The following values are all machine-learning estimates of the named functional's results, rather than calculations or measurements. Some random noise has been added.

Within ML-estimated r²SCAN, the segregation energy (minimum dopant energy over interface sites minus its energy within the semiconductor) for an interface between Hf4CuSi4 and Si(110) containing the S_i defect (remark: an idealized interface) comes to -3.1 eV.
The ML-estimated HSE06 number for the pairing energy (isolated neutral defects minus neutral pair, positive if bound) of a defect pair in monolayer MoTe2 with the W adatom next to the H adatom is 1.0 eV.
Modelling Cd on Si's site next to interstitial B in 3C-SiC (F-43m) with ML-estimated HSE06, one finds that the binding energy of the complex (neutral pair from neutral constituents, positive = bound) is 2.93 eV.
With the ML-estimated r²SCAN functional, the relaxed work of separation for an interface holding O at 7.9 atoms per nm² between Ag(111) and SnO2(100) (remark: not checked against measurements) works out to 0.77 J/m2.
Going by ML-estimated r²SCAN, the segregation energy (minimum dopant energy over interface sites minus its energy within the semiconductor) for the Ni interstitial at an interface site in the Re/Ge(100) stack (remark: an idealized interface) should be -2.0 eV.
